Estimates, from a fitted model

For each compound: ML-estimated fundamental gap [eV]; ML-estimated melting temperature [K]; ML-estimated room-temperature thermal conductivity [W m⁻¹ K⁻¹]; ML-estimated bulk modulus [gigapascals]; ML-estimated elastic modulus [gigapascals]
BaS0.9Se0.1 (Fm-3m), 3.56 2200 3.17 46.4 65
Mg3Ga10Se10S8, 2.90 1300 2.00 42.2 55
Cs2MgSiS4, 4.16 1200 0.83 18.4 21.0
CsZr0.42Te1.58O6, 2.87 1300 2.15 78 107
TbBi2O4F (P4/mmm), 2.59 1500 1.63 90 108
Cs5P5S12, 3.11 730 0.93 11.1 13.7
CuH8C6S8, 2.00 500 2.53 12.6 17.0
La2BVO6, 1.46 2200 3.30 143 157
In0.85Ga0.15P, 1.56 1300 14.1 71 90
Yb0.2Er0.8Cl3 (C2/m), 4.69 1000 1.27 21.4 29.3
Cs3Bi1.9Sb0.1Br9 (P-3m1), 2.58 940 0.234 12.4 17.8
LiCdGaO3, 3.71 1600 7.1 96 99
Cs3Zr2Ta5S18, 1.40 1400 0.82 28.5 45.2
AgAl0.92Ga0.08Te2, 2.12 1100 1.03 43.8 46.2
Sb0.7Bi0.3SeI, 1.45 740 0.64 22.3 27.7
RuS1.8525Se0.0975, 1.35 1800 14.6 185 303